These calculated values have been blurred a little, so none is exact

## monoclinic HfO2 in P21/c, complex of Sn on the Hf site and a Sr_Hf substitution
approximate HSE06 results
remark: some electrons of Sn_Hf–Sr_Hf(-4) may be the host's own
energy lowering upon pairing, Sn_Hf(-2) + Sr_Hf(-2) → Sn_Hf–Sr_Hf(-4): -0.69 eV

## monoclinic ZrO2, Cl atom occupying an O site next to an O vacancy
approximate HSE06 results
energy gain upon Cl_O(+1) + v_O(+1) → Cl_O–v_O(+2): 0.33 eV

## zircon-type HfSiO4, H atom at an interstitial site beside a Ti atom occupying a Hf site
approximate HSE06 results
binding energy with pair and constituents neutral: 3.3 eV

## La2O3 in P-3m1, vacancy-mediated Zn diffusion, hexagonal, on La's site, paired with a vacancy of La, charge -4
approximate r2SCAN results
remark: The guest and the vacancy have formal charges of one sign, so they may repel, and be kept together only by the definition
migration barrier (within the (0 0 1) plane): 1.78 eV

## silicon, C on Si's site next to Sb on Si's site
approximate HSE06 results
charge-conserving binding energy for C_Si(0) + Sb_Si(+1) + e⁻ → C_Si–Sb_Si(0): 0.09 eV

## 2H-AlN, single N vacancy as a nearest neighbour of one Zn atom in place of a host Al atom
approximate HSE06 results
energy lowering upon pairing, Zn_Al(-1) + v_N(+2) → Zn_Al–v_N(+1): 1.95 eV

## θ-Al2O3, diffusing Mn interstitials in charge state +2, unpaired electrons: 5
approximate r2SCAN results
long-range migration barrier (along [0 1 0]): 0.69 eV

## Hf0.5Zr0.5O2 in hafnia's polar orthorhombic form, with Hf and Zr in alternate (001) planes, Al on Zr's site next to Mg on Hf's site
approximate HSE06 results
remark: the host may rearrange around Al_Zr–Mg_Hf(-1); Al_Zr–Mg_Hf can rearrange into a lower defect
binding energy of the complex formed via Al_Zr(0) + Mg_Hf(-1) → Al_Zr–Mg_Hf(-1): 0.87 eV